crystal & symmetry & system & method & remark & result \\
\hline
zinc titanium niobium oxide ZnTiNb$_{2}$O$_{8}$ & P2 & - & ML-hybrid DFT (HSE06) & without LO-TO splitting & highest optical phonon frequency at Γ 872 cm⁻¹ \\
Li$_{3}$NaSiO$_{4}$ & I4$_{1}$/a & phosphorus replacing lithium & ML-hybrid DFT (HSE06) & further charges may be stable & ε(0/+1) − E$_{v}$ 4.38 eV \\
Co(0001) on Sc2O3(110) (bixbyite structure) & - & - & ML-r2SCAN+rVV10 with HSE06 band edges & - & Schottky barrier height for electrons 2.24 eV \\
Pnma Ca2SiO4(010) on Pbca HfO2(010) & - & - & ML-r2SCAN+rVV10 with HSE06 band edges & - & valence band offset E$_{v}$(Ca$_{2}$SiO$_{4}$) − E$_{v}$(HfO$_{2}$) 0.43 eV \\
beryllium rhodium tin arsenide Be$_{8}$RhSn$_{7}$As$_{16}$ & I$\bar{4}$ & (101) surface & ML-DFT (r2SCAN) & - & surface energy σ 0.87 J m⁻² \\
Ga$_{8}$AsN$_{7}$ & F$\bar{4}$3m & - & ML-hybrid DFT (HSE06) & - & E$_{form}$ -0.41 eV per atom \\
ZnPd$_{4}$ intermetallic & I4/m & - & ML-DFT (r2SCAN) & - & incompressibility 175 GPa \\
silver (Ag) & - & dilute-limit Ga incorporation & ML-DFT (r2SCAN) & - & solution enthalpy referenced to the pure solute element -0.03 eV \\
niobium thallium gallium oxide Nb$_{2}$Tl$_{2}$GaO$_{9}$ & P2$_{1}$2$_{1}$2 & at 300 kelvin & ML-DFT (r2SCAN) & - & isotope-pure lattice thermal conductivity (LTC) 1.55 W/(m·K) \\
LaIr2 on CdSe(0001) & - & - & ML-DFT (r2SCAN) & - & specific interface energy γ$_{i}$ -0.44 J m⁻² \\
Y$_{12}$MgCo$_{6}$ intermetallic & Im$\bar{3}$ & (310) surface & ML-DFT (r2SCAN) & - & vacuum work function 3.11 eV \\
SePbO$_{4}$ & Cc & - & ML-hybrid DFT (HSE06) & - & static dielectric constant ε$_{0}$ 23.8 \\
TlNpAc$_{2}$CsF$_{12}$ & P1 & - & ML-DFT (r2SCAN) & - & CBM effective mass 39 m_e \\
Al$_{3}$Zr electrode on a-HfSiO$_{4}$, with 2 O/nm² at the interface & - & - & ML-DFT (r2SCAN) & a learned potential made the glass & unrelaxed interfacial separation energy per unit area 1.50 J m⁻² \\
Hf3ZrC2Se2 & P3m1 & neutral Hf vacancy, Hf-rich & ML-DFT (r2SCAN) & - & formation enthalpy 3.62 eV \\
yttrium sulfide (Y$_{2}$S$_{3}$) & Fddd & (011) surface & ML-RPBE & - & RPBE adsorption energy of CH$_{3}$ 1.40 eV \\
K$_{2}$ZrI$_{6}$O$_{18}$ & R$\bar{3}$ & - & ML-DFT (r2SCAN) & - & static dielectric constant ε$_{0}$ 14.8 \\
gadolinium pyrosilicate (Gd$_{2}$Si$_{2}$O$_{7}$) & C2/m & neutral gadolinium vacancy, gadolinium chemical potential at its upper limit & ML-DFT (r2SCAN) & - & formation enthalpy 15.13 eV \\
strontium tin arsenide Sr$_{5}$Sn$_{2}$As$_{6}$ & Pbam & strontium interstitial migration, ion charge: 2, path: the easiest & ML-r2SCAN+rVV10 on a learned potential's paths & - & E$_{mig}$ 0.83 eV \\
WGe2 on β-Ga2O3(010) & - & - & ML-r2SCAN with HSE06 band edges & this method failed a lab check & Schottky barrier height for electrons 0.67 eV \\
F$\bar{4}$3m InSb (100)/Imma MgB$_{7}$ (001) heterojunction, lattice match 2 & - & - & ML-r2SCAN+rVV10 with HSE06 band edges & - & valence band offset E$_{v}$(InSb) − E$_{v}$(MgB$_{7}$) 0.98 eV \\
Al0.625Ga0.375As0.4375P0.5625/GaAs on GaAs(001) & - & - & ML-HSE06 + SOC & this method failed a lab check & conduction band offset E$_{c}$(GaAs) − E$_{c}$(Al$_{0.625}$Ga$_{0.375}$As$_{0.4375}$P$_{0.5625}$) -0.02 eV \\
scandium tungsten nitride Sc$_{7}$WN$_{8}$ & Fm$\bar{3}$m & nitrogen vacancy migration, path: the easiest & ML-r2SCAN on a learned potential's paths & - & E$_{mig}$ 3.93 eV \\
TiN(001) on ScN(001) (rock salt structure) & - & - & ML-r2SCAN+rVV10 with HSE06 band edges & - & Schottky barrier height for electrons -0.39 eV \\
FeSrOSe & Pnma & temperature: 300 & ML-DFT (r2SCAN) & - & isotope-pure κ$_{ph}$ at T = 300 K, averaged over directions (BTE, r2SCAN) 4.6 W/(m·K) \\
Pm$\bar{3}$m LaAlO$_{3}$ (110)/Pm$\bar{3}$m LaZn (110) interface & - & - & ML-r2SCAN+rVV10 & this method failed a lab check & work of separation W$_{sep}$ 2.05 J m⁻² \\
junction between β-Al$_{1.25}$In$_{0.5}$Ga$_{0.25}$O$_{3}$ and β-Al$_{1.5}$Ga$_{0.5}$O$_{3}$, coherently strained to (010)-oriented β-AlIn$_{0.5}$Ga$_{0.5}$O$_{3}$ & - & - & an ML model of a dielectric-dependent hybrid + SOC & this method failed a lab check & valence band offset E$_{v}$(β-Al$_{1.25}$In$_{0.5}$Ga$_{0.25}$O$_{3}$) − E$_{v}$(β-Al$_{1.5}$Ga$_{0.5}$O$_{3}$) -0.02 eV \\
barium magnesium chromium nitride BaMg$_{2}$CrN$_{4}$ & Pmn2$_{1}$ & - & ML-DFT (r2SCAN) & - & static dielectric constant ε$_{0}$ 14.2 \\
C8H9I3O2Bi & P-1 & - & ML-r2SCAN+rVV10 & - & m$_{h}$ 2.43 m_e \\
Ta$_{2}$HfPtBa$_{3}$KCsO$_{13}$ & Cmcm & - & ML-r2SCAN+rVV10 & - & incompressibility 108 GPa \\
a-Hf$_{0.8}$Ti$_{0.2}$O$_{1.45}$N$_{0.36}$/GaAs interface & - & - & ML-r2SCAN with hybrid band edges & a learned potential made the glass; this method failed a lab check & electron barrier height 1.15 eV \\
neodymium nickel silicide NdNiSi$_{4}$ & P$\bar{3}$m1 & - & ML-DFT (r2SCAN) & - & shear modulus μ 66 GPa \\